{"formula": "praseodymium indate perovskite", "case": "oxygen self-interstitial (O_i), optimal growth conditions for forming the defect", "xc": "ML-r²SCAN with HSE06 band edges", "remark": "further charges may be stable", "defect formation energy with E_F halfway between the VBM and CBM [eV]": 2.6}
{"formula": "PtSi on 4H-SiC(0001)", "xc": "ML-r2SCAN", "interfacial energy [J m-2]": 1.3}
{"formula": "Cs2SbCl6(118)", "sg": "I4_1/amd", "xc": "ML-r²SCAN+rVV10", "surface formation energy [J m-2]": 0.2}
{"formula": "MoF2", "sg": "I41/amd", "xc": "ML-r²SCAN+rVV10", "hole effective mass m_h* [m_0]": 5}